## BePBS4 (I-4)
ML-r²SCAN results
rigidity modulus: 40.9 GPa

## AgCu3In5F15 (R3)
ML-r2SCAN+U results
rigidity modulus: 13.7 GPa

## RhIrAl2Gd2La2O12 (P-1)
ML-r²SCAN results
rigidity modulus: 86 GPa

## Al3Y7N2 (I4/mmm)
ML-r²SCAN results
rigidity modulus: 50 GPa

## SrP2 (Pna21)
ML-r²SCAN results
rigidity modulus: 18.8 GPa

## AuRb2BrF8 (Immm)
ML-r²SCAN results
rigidity modulus: 8.8 GPa

## Be2Ir3Pr (P6/mmm)
ML-r²SCAN results
rigidity modulus: 83 GPa

## Mn6Bi4O19 (I23)
ML-r²SCAN results
rigidity modulus: 68 GPa

## Bi5Sr8Sb (I-4)
ML-r2SCAN+rVV10 results
rigidity modulus: 16.5 GPa

## RhS3ZnIn3 (P-6m2)
ML-r²SCAN results
rigidity modulus: 27.6 GPa

## In2Zr2Ba3 (Immm)
ML-r²SCAN results
rigidity modulus: 13.3 GPa

## MgNi2SiTeSe3 (Pmn21)
ML-r2SCAN+rVV10 results
rigidity modulus: 24.5 GPa